Neural-network predictions for real and hypothetical materials.

Calculations on BaPt5Sb2Sr4Zn2 (No. 63) with ML-r2SCAN yield a vibrational free energy at 200 K of -19.6 meV per atom.
With ML-r2SCAN, we obtain for SrPtMg3 (I4mm) a R(550 nm) of 71.9 %.
Calculations on Tb2Ni2Al (Cmmm) with ML-r2SCAN (remark: 4f moments left out) yield an unsigned degree of spin polarisation at EF of 2.0 %.
Calculations on BaCeCuS2 (P1) with ML-r2SCAN yield a DOS effective mass m*_DOS (holes) of 11.1 mₑ.
Calculations on CoIn2S6Y (No. 146) with ML-r2SCAN yield a hole effective mass in the ab plane of 2.24 mₑ.
Calculations on NNb2P (No. 194) with ML-r2SCAN yield an optical absorption per unit volume of a small spherical particle in water between 400 and 700 nm of 13.4 μm²/μm³.
Calculations on Mg4Se8Y3 (No. 12) with ML-r2SCAN yield an imaginary dielectric function ε2 (interband only) at 1.25 eV of 0.339.
With ML-r2SCAN, we obtain for Ir4Mn (No. 87) a ΔEf with SOC of -0.18 eV per atom.